These calculated values have been blurred a little, so none is exact

Hf0.5Zr0.5O2 in hafnia's polar orthorhombic form, with Hf and Zr in alternate (001) planes, Ga_Hf-H_i pair
functional: approximate HSE06
transition level for +1/0 relative to the VBM: 0.16 eV

diamond-cubic Ge (Fd-3m), nearest-neighbor pair of a H_i interstitial and a vacant Ge site
functional: approximate HSE06
position of the -2/-3 level above the VBM: 0.48 eV

silicon, one Ge atom in place of a host Si atom directly beside an interstitial Si atom
functional: approximate HSE06
0/-1 charge-state transition energy above the VBM: 1.29 eV

monoclinic HfO2, Sc_Hf-Sn_Hf complex
functional: approximate HSE06
ε(+2/0) referenced to the valence band edge: 0.19 eV